Rough figures, taken from calculations and perturbed at random.

Approximate hybrid DFT (HSE06) migration barrier (within the (0 0 1) plane) for ruthenium hopping between interstitial positions in bulk 2H-MoS₂ (neutral) (remark: At the highest saddle the closed shell isn't the lowest electronic state; If the spin changes on the way, to 2 unpaired electrons, the barrier in r2SCAN could be as low as 0.87 eV; If the spin changes on the way, to 2 unpaired electrons, the barrier in HSE06 could be as low as 0.78 eV): 1.31 eV.
The approximate DFT (r2SCAN) data give the conduction band offset (GaP less Si) for the interface between the GaP film and the Si(001) substrate as 0.5 eV.
Next is fcc Cu(111) on trigonal CaZn₂P₂(0001) (remark: this method failed a lab check: a barrier's change between two metals on one substrate), where approximate r2SCAN+rVV10 with HSE06 band edges puts the electron barrier at about 1.0 eV.
Result for C on Si's site next to Sb on Si's site in zinc-blende SiGe (F-43m, an ordered alloy) (remark: C_Si–Sb_Si(+1) can rearrange into a lower defect; C_Si(0) can rearrange into a lower defect), approximate hybrid DFT (HSE06) level, binding energy (positive if they attract) (between neutral defects): about 0.18 eV.
Approximate PBE0 predicts the transition level above valence band (-1/-2) for a defect pair of an aluminum vacancy and a gallium dopant on an aluminum site in alpha-Al₂O₃ (#167) (remark: Ga_Al–v_Al can rearrange into a lower defect) to be 1.79 eV.
The value we adopt for the approximate r2SCAN (Ansatz, on a learned potential's structure, mesh ang: 32) segregation energy per defect of the Σ3 twist (110) molybdenum grain boundary with an impurity N atom occupying interstice 1 is about -0.6 eV.
For reference, the approximate r2SCAN (VASP, on a learned potential's structure, cutoff ev: 450, mesh ang: 32) segregation energy per defect for a Σ9(114) grain boundary in Cu with S for its roomy atom is about -0.27 eV.
Evaluating the binding energy (positive if they attract) (between neutral defects) for a defect pair of an oxygen dopant on a nitrogen site and an arsenic dopant on a nitrogen site in GaN with approximate hybrid DFT (HSE06) gives 0.4 eV.
Turning to Mg migration by the vacancy mechanism in ZnO (P63mc, wurtzite, on Zn's site, paired with a vacancy of Zn, charge -2), the approximate DFT (r2SCAN) top of the highest hop in which the guest moves amounts to about 1.31 eV.
The predicted binding energy (positive if they attract) (C_N(0) + Ti_Si(0) → C_N–Ti_Si(0)) for a defect pair of a titanium dopant on a silicon site and a carbon dopant on a nitrogen site in β-Si₃N₄, using approximate DFT (r2SCAN), is -0.58 eV.
According to approximate hybrid DFT (HSE06), the transition level above valence band (+2/+1) for a defect pair of an oxygen vacancy and a silicon dopant on an aluminum site in rhombohedral perovskite LaAlO₃ equals 3.76 eV.
